Estimates, from a fitted model

# ML-estimated bandgap [eV]; ML-estimated atomic volume Ω [Å³]; ML-estimated bulk modulus [GPa]
Cs₃Ho₂Cl₉ 6.82 32.1 18.3
Al0.71Ga0.29N 5.05 10.72 204
Na₃Dy₂CdSb₃S₁₀ 1.93 23.9 38.9
double perovskite calcium orthotellurate 4.15 12.91 129
BiTe₀.₉₄S₀.₀₆Cl [No. 186] 0.76 31.9 27.8
BaTm₂CuSe₅ 1.65 25.2 56
NaAl0.8Co0.2H2CO5 4.05 9.79 51
InGa(AgS2)2 2.24 22.8 58